Predictions of a model fitted to DFT for materials that may not exist.

Within ML-r²SCAN+rVV10, La2OsTiS5 (No. 58) is found to have a magnetisation of 0.005 T. Within ML-r²SCAN+rVV10 and r²SCAN, Na2Sr3Cd2As4 (No. 17) is found to have a largest shear d of 8.0 pC/N. Sr16La2Mg2Co4Cu3 (No. 143) was studied in ML-r2SCAN meta-GGA, where its resistivity times mean free path along worst axis equals 74 ×10⁻¹⁶ Ω m². C6H16I2N2Pd (No. 15) was studied in ML-r²SCAN+rVV10, where its distance to the next valence band equals 0.007 eV.